Every entry in this file is a machine-learned estimate of what the listed functional would return, not a calculated or measured result. Some random noise has been added.

Evaluating the relaxed adhesion energy (work per area to split the interface, minimized over which surface keeps the impurity) for the Cr(110)/C-ended tungsten carbide-type WC(0001) interface after the addition of 9.6 atoms/nm² of N (remark: this method has passed no lab check, and failed one on pairs that react) with ML-r2SCAN+rVV10 gives 3.8 J/m2.
What does ML-r2SCAN+rVV10 give for the work of separation (relaxed, with the impurity staying on whichever surface gives the lower energy) of Pb(111) on Ti-ended Ti5Si3(10-11) (Mn5Si3 structure) with an amount of N equivalent to 0.83 ML trapped beneath the film (remark: this method has passed no lab check, and failed one on pairs that react)? about 0.6 J/m2.
ML-r2SCAN+rVV10 predicts the relaxed film-substrate work of separation for the NiAl(110)-on-WSi-ended W5Si3-type W5Si3(110) interface carrying 3.0 atoms/nm² of Cr (remark: this method has passed no lab check, and failed one on pairs that react) to be about 3.3 J/m².
At the ML-r2SCAN+rVV10 level, the impurity-modified work of separation for Pd(111) bonded to ZnO(11-20) (wurtzite structure) with a sheet density of 1.0e15 Zr atoms per cm² in between (remark: this method failed a lab check: a work of adhesion's change between two substrates) is 3.86 J/m2.
Turning to Pt(111) in contact with YF3(010) (β-YF3 structure) across an interface containing Ti at 9.9 atoms per nm² (remark: this method failed a lab check: a work of adhesion's change between two substrates), the ML-r2SCAN+rVV10 relaxed separation work amounts to 1.1 J/m2.
Q: What is the ML-r2SCAN+rVV10 work of separation after relaxation for rock salt-type NaF(001) coated with In(101), with Si at an areal density of 2.6 nm^-2 at the boundary (remark: this method failed a lab check: a work of adhesion's change between two substrates)? A: about 0.1 J/m².
ML-r2SCAN | Rh(111) deposited over 9.3e14 B atoms per square centimetre on LaPO4(010) (monazite structure) (remark: not checked against measurements) | work of separation (relaxed separated slabs minus the joined interface, per unit area, with the impurity on its preferred side) | 0.2 J/m²
